formula	symmetry	method	result
Ru7Zn	I4/mmm	ML-r²SCAN	plasma frequency 4.78 eV
Nb2 Pd1 S3 Sc6	C2/m, no. 12	ML-r²SCAN	plasma frequency 2.33 eV
NiIr9Ga2	P4/mmm	ML-r²SCAN	plasma frequency 4.08 eV
Ca4 Ga20 Si9 Sn3	P2, no. 3	ML-r²SCAN	plasma frequency 2.29 eV
La2Pd5Ni	I4mm	ML-r²SCAN	plasma frequency 2.52 eV
Au1 La2 Pd1 Rh1	P4/mbm, no. 127	ML-r²SCAN	plasma frequency 3.59 eV
Ba2 Cu1 Ni2 Pt3	P3m1, no. 156	ML-r²SCAN	plasma frequency 3.66 eV
Ba6CuZn5	Cmmm	ML-r²SCAN	plasma frequency 3.75 eV
AgNi3Te6	R3	ML-r2SCAN+rVV10	plasma frequency 3.09 eV
B3 Ge1 Rh4 Sc2	P6/mmm, no. 191	ML-r²SCAN	plasma frequency 3.99 eV
In2Au2Bi	P4/mbm	ML-r²SCAN	plasma frequency 6.44 eV
Rb3Eu3CdO2	Pmma	ML-r²SCAN	plasma frequency 1.09 eV
HfCuGaP	P1	ML-r²SCAN	plasma frequency 3.96 eV
Ca3Zn4Sn2	C2/m	ML-r²SCAN	plasma frequency 3.30 eV
La1 Pd2 Sb1	R-3m, no. 166	ML-r²SCAN	plasma frequency 4.24 eV
Ta1 Ti14 Zn1	P21/m, no. 11	ML-r²SCAN	plasma frequency 1.82 eV
Fe8 Hf3 Nb1	R3m, no. 160	ML-r²SCAN	plasma frequency 3.34 eV
As5 La1 Si3	Cmcm, no. 63	ML-r2SCAN+rVV10	plasma frequency 1.63 eV
La3ScTe2S2	P21/m	ML-r²SCAN	plasma frequency 2.19 eV
B2 Gd1 Ru1	Pnma, no. 62	ML-r²SCAN	plasma frequency 2.15 eV
La2Rh4IrN4	Fmmm	ML-r²SCAN	plasma frequency 3.28 eV
Hf2 N6 Sc3 Y1	C2/m, no. 12	ML-r²SCAN	plasma frequency 5.57 eV
HfZr2C2	Immm	ML-r²SCAN	plasma frequency 4.01 eV
Al1 Co3 V5	P63/mcm, no. 193	ML-r²SCAN	plasma frequency 2.20 eV
Co1 Li1 Ru1 Zr1	P42/mmc, no. 131	ML-r²SCAN	plasma frequency 3.87 eV
Cs2 S6 Sb3	C2/m, no. 12	ML-r2SCAN+rVV10, from the Fermi surface	mean plasma frequency 1.69 eV
Y5Al5Cu12Si	P3m1	ML-r²SCAN	plasma frequency 3.26 eV
Hf1 Sc3 Ti3 W6 Zn2	P3m1, no. 156	ML-r²SCAN	plasma frequency 2.83 eV
B1 Ni6 Zn2	P-62m, no. 189	ML-r²SCAN	plasma frequency 3.91 eV
Rh1 Zn1 Zr4	P4/mmm, no. 123	ML-r²SCAN	plasma frequency 3.59 eV
Ga2 Sc3	P42/mnm, no. 136	ML-r²SCAN	plasma frequency 1.63 eV
Au8 Ca1 Mg2 Ni1	Pmma, no. 51	ML-r²SCAN	plasma frequency 4.85 eV